Machine-learning estimates, not calculations

We ran ML-r2SCAN+rVV10 on tetragonal strontium tungstate (001) with a defect chalcopyrite zinc aluminum selenide (001) overlayer and found that its work of separation (WoS) is 0.96 J m⁻².
When I4/mmm MoSi2(110) on Fm-3m HfC(100) is calculated with ML-r2SCAN+rVV10, the work of separation (WoS) is 2.64 J m⁻².
When cubic TiIr3(111) with a cubic ScPd3(100) overlayer is calculated with ML-r2SCAN+rVV10, the work of separation (WoS) is 4.15 J m⁻².
We ran ML-r2SCAN+rVV10 on C15 ScNi2(100) with a rock-salt protactinium nitride (100) overlayer and found that its work of separation (WoS) is 3.37 J m⁻².
We ran ML-r2SCAN+rVV10 on rhombohedral Sb2Te2Se(0001) with a B2 VTc(111) overlayer (remark: this method failed a lab check: work of separation) and found that its work of separation (WoS) is 2.27 J m⁻².
We ran ML-r2SCAN+rVV10 on hexagonal titanium diboride (0001) with a fcc copper(100) overlayer and found that its work of separation (WoS) is 4.67 J m⁻².
We ran ML-r2SCAN+rVV10 on hexagonal magnesium(0001) with a hexagonal nickel nitride (0001) overlayer and found that its work of separation (WoS) is 2.96 J m⁻².
We ran ML-r2SCAN+rVV10 on pyrochlore gadolinium stannate (110) with a γ-Sr2GeSe4(010) overlayer and found that its work of separation (WoS) is 0.83 J m⁻².
We ran ML-r2SCAN+rVV10 on gold(001) on top of tungsten disilicide (110) (remark: this method has passed no lab check, and failed one on pairs that react) and found that its interfacial cleavage energy is 2.68 J m⁻².
We ran ML-r2SCAN+rVV10 on hexagonal Zr5Si3(10-10) with a tetragonal manganese aluminum (001) overlayer and found that its work of separation (WoS) is 3.83 J m⁻².
When α-Pt2Si(112) with a hexagonal niobium nitride (10-11) overlayer is calculated with ML-r2SCAN+rVV10, the work of separation (WoS) is 3.54 J m⁻².
We ran ML-r2SCAN+rVV10 on palladium(001) on top of Ti-terminated titanium diboride (0001) (remark: this method has passed no lab check, and failed one on pairs that react) and found that its interfacial cleavage energy is 6.08 J m⁻².
We ran ML-r2SCAN+rVV10 on tetragonal zirconium dihydride (112) with a rhombohedral bismuth(01-12) overlayer and found that its work of separation (WoS) is 1.55 J m⁻².
When Fe(110) on RuO2(110) (rutile structure) is calculated with ML-r2SCAN+rVV10 (remark: this method has passed no lab check, and failed one on pairs that react), the interfacial cleavage energy is 3.63 J m⁻².
We ran ML-r2SCAN+rVV10 on hexagonal cobalt(10-10) with a tetragonal titanium trialuminide (001) overlayer and found that its work of separation (WoS) is 4.23 J m⁻².
We ran ML-r2SCAN+rVV10 on cubic LaPb3(100) with a L12 VRh3(100) overlayer and found that its work of separation (WoS) is 2.85 J m⁻².
We ran ML-r2SCAN+rVV10 on P-3m1 PdTe2(0001) on Cmcm NbB(111) and found that its work of separation (WoS) is 2.05 J m⁻².
When tetragonal Hf3Si2(100) with a cubic Ta3Al2C(100) overlayer is calculated with ML-r2SCAN+rVV10, the work of separation (WoS) is 5.12 J m⁻².
We ran ML-r2SCAN+rVV10 on TiN(001) on CaTiO3(100) (orthorhombic perovskite structure) (remark: this method failed a lab check: a work of adhesion's change between two substrates) and found that its interfacial cleavage energy is 1.35 J m⁻².
We ran ML-r2SCAN+rVV10 on Fm-3m TiC(100) on P63/mmc Ho(10-10) and found that its work of separation (WoS) is 2.79 J m⁻².
We ran ML-r2SCAN+rVV10 on tetragonal Mn2Au(001) with a fcc rhodium(111) overlayer and found that its work of separation (WoS) is 4.36 J m⁻².
When bismuth(0001) on top of Si-terminated pentatungsten trisilicide (110) is calculated with ML-r2SCAN+rVV10 (remark: this method has passed no lab check, and failed one on pairs that react), the interfacial cleavage energy is 0.8 J m⁻².
When hexagonal tungsten disulfide (0001) with a tetragonal VNi3(112) overlayer is calculated with ML-r2SCAN+rVV10 (remark: this method failed a lab check: work of separation), the work of separation (WoS) is 1.1 J m⁻².
We ran ML-r2SCAN+rVV10 on hexagonal LaCu2(10-11) with a cubic actinium dihydride (111) overlayer and found that its work of separation (WoS) is 1.37 J m⁻².
We ran ML-r2SCAN+rVV10 on cubic LiZn(100) with a hexagonal strontium(0001) overlayer and found that its work of separation (WoS) is 1.05 J m⁻².
When orthorhombic titanium monosilicide (001) with a fcc cobalt(111) overlayer is calculated with ML-r2SCAN+rVV10, the work of separation (WoS) is 3.66 J m⁻².
When CuAu(101) on top of titanium nitride (110) is calculated with ML-r2SCAN+rVV10 (remark: this method has passed no lab check, and failed one on pairs that react), the interfacial cleavage energy is 2.59 J m⁻².
We ran ML-r2SCAN+rVV10 on zinc(0001) on top of vanadium monoboride (101) (remark: this method has passed no lab check, and failed one on pairs that react) and found that its interfacial cleavage energy is 2.81 J m⁻².
We ran ML-r2SCAN+rVV10 on tetragonal InGaSb2(100) [zincblende (110)] with a tetragonal Ti5Si4(001) overlayer (remark: this method failed a lab check: work of separation) and found that its work of separation (WoS) is 1.89 J m⁻².
We ran ML-r2SCAN+rVV10 on barium(110) on top of tantalum carbide (110) (remark: this method has passed no lab check, and failed one on pairs that react) and found that its interfacial cleavage energy is 2.56 J m⁻².
We ran ML-r2SCAN+rVV10 on palladium(001) on top of magnesium tungstate (−111) (remark: this method failed a lab check: a work of adhesion's change between two substrates) and found that its interfacial cleavage energy is 0.94 J m⁻².
We ran ML-r2SCAN+rVV10 on hexagonal BaAgP(0001) with an orthorhombic BiTi8O7(010) overlayer (remark: this method failed a lab check: work of separation) and found that its work of separation (WoS) is 1.07 J m⁻².